compound & symmetry & case & functional & remark & result \\
\hline
Ca4Mg2MoWO12 & P21 & - & ML-r2SCAN meta-GGA & without LO-TO splitting & highest-frequency Γ mode without LO–TO splitting 839 cm^-1 \\
C₁₁H₈N₂S & P2₁, No. 4 & (102) surface & ML-r2SCAN+rVV10 & - & ionization potential (IP) 5.29 eV \\
AlCr₃La₃N₁₀ & P-1, No. 2 & (210) surface & ML-r2SCAN meta-GGA & - & ionization potential (IP) 4.66 eV \\
S₂₁Se₂Te₇Zn₈Zr₃ & P1, No. 1 & - & ML-r2SCAN+rVV10 & - & modulus of elasticity in shear 16.7 GPa \\
Ga(010) in contact with CaO(001) & - & - & ML-r2SCAN+rVV10 with HSE06 band edges & - & n-type SBH 2.86 eV \\
Ba₀.₅Pb₀.₅Hf₀.₂₅Sn₀.₇₅O₃/PbTiO₃ interface, pseudomorphic on Sr₀.₅Pb₀.₅Sn₀.₇₅Ti₀.₂₅O₃(001) & - & - & an ML model of a dielectric-dependent hybrid+SOC & this method failed a lab check & CBM of PbTiO₃ relative to Ba₀.₅Pb₀.₅Hf₀.₂₅Sn₀.₇₅O₃ -1.03 eV \\
LiH₄IO₆·H₂O & P-1, No. 2 & - & ML-r2SCAN+rVV10 & - & conduction-band effective mass 0.79 m_e \\
Ir₂LiO₄ & P2/m, No. 10 & (001) surface & ML-r2SCAN+rVV10 & - & E_surf 0.55 J/m2 \\
CaMg(O2)2 & P21/c & - & ML-HSE06 with spin-orbit coupling & - & estimated energy gap 5.55 eV \\
Ni₃O₁₀Pt₂Zn₃ & P6₃/mmc, No. 194 & at T = 300 K & ML-r2SCAN meta-GGA & - & isotopically pure κ_ph 22.6 W/(m K) \\
Ca₄F₆O & P-43m, No. 215 & (210) surface & ML-r2SCAN meta-GGA & - & ionization potential (IP) 5.31 eV \\
FrRbSe₂ & I-4m2, No. 119 & at T = 300 K & ML-r2SCAN+rVV10 & - & isotopically pure κ_ph 0.59 W/(m K) \\
GeNi₆Zn₂ & P-62m, No. 189 & (11-21) surface & ML-r2SCAN meta-GGA & - & E_surf 1.71 J/m2 \\
Ga₂MgS₆Si & P1, No. 1 & at T = 300 K & ML-r2SCAN meta-GGA & - & isotopically pure κ_ph 5.7 W/(m K) \\
Pt(111) [Fm-3m] on C(100) [Fd-3m] & - & - & ML-r2SCAN+rVV10 with HSE06 band edges & this method failed a lab check & n-type SBH 4.33 eV \\
F₂Zn & Fm-3m, No. 225 & (110) surface, from the bulk band edges & ML-r2SCAN meta-GGA & - & ionization potential (IP) 8.60 eV \\
ZrAl₃(001) [I4/mmm]/AgAlO₂(10-10) [P6₃/mmc] interface & - & - & ML-r2SCAN+rVV10 & this method failed a lab check & ideal work of separation (W_sep) 2.02 J/m2 \\
1L PdSe₂ supported on Pb(100) & - & - & ML-r2SCAN+rVV10 with HSE06 band edges & this method failed a lab check & n-type SBH 0.68 eV \\
Os(0001) on Pb-ended PbTiO3(100) (tetragonal perovskite structure) & - & - & ML-r2SCAN+rVV10 with HSE06 band edges & - & n-type SBH 1.11 eV \\
Lu(0001) [P6₃/mmc]/BaO(100) [Fm-3m] interface & - & - & ML-r2SCAN+rVV10 & this method failed a lab check & ideal work of separation (W_sep) 1.45 J/m2 \\
Co₂MgS₃ & Cmc2₁, No. 36 & - & ML-r2SCAN+rVV10, without spin-orbit coupling, over all directions & - & conduction-band effective mass 3.4 m_e \\
CoCrFr₂GdH₁₂Na & P1, No. 1 & - & ML-r2SCAN meta-GGA & - & conduction-band effective mass 1.77 m_e \\
Ti2Au2C & R-3m & (0001) surface & ML-r2SCAN meta-GGA & - & work function φ 4.00 eV \\
Cs5IBr4 & Immm & - & ML-r2SCAN+rVV10 & - & effective hole mass 2.73 m_e \\
CuIrRhSn₂SrZr₂ & P-4m2, No. 115 & - & ML-r2SCAN+rVV10 & - & modulus of elasticity in shear 39.2 GPa \\
AsCsNiO₄ & R-3, No. 148 & - & ML-r2SCAN+U & - & heat of formation -1.66 eV/atom \\
NiPt₃V₂ & P2₁, No. 4 & - & ML-r2SCAN meta-GGA & - & heat of formation -0.50 eV/atom \\
As₂F₁₈GeXe₃ & C2/m, No. 12 & - & ML-r2SCAN+rVV10 & - & effective hole mass 10.0 m_e \\
Si–Sr–Zr–O–N glass (27.5 at.% Si, 8.3 at.% Sr, 1.9 at.% Zr, 53 at.% O and 9.4 at.% N) & - & - & ML-r2SCAN+rVV10 & a learned potential made the glass & dens. 3.11 g/cm³ \\
Ir(001) in contact with YTaO₄(−111) & - & - & ML-r2SCAN+rVV10 with HSE06 band edges & - & n-type SBH 2.42 eV \\
AgCGeN₂ & Cm, No. 8 & - & ML-r2SCAN meta-GGA & - & effective hole mass 0.71 m_e \\
Na₁₂O₂₅Rb₈Re₅ & P-4, No. 81 & - & ML-r2SCAN+U & - & bulk modulus 43.9 GPa \\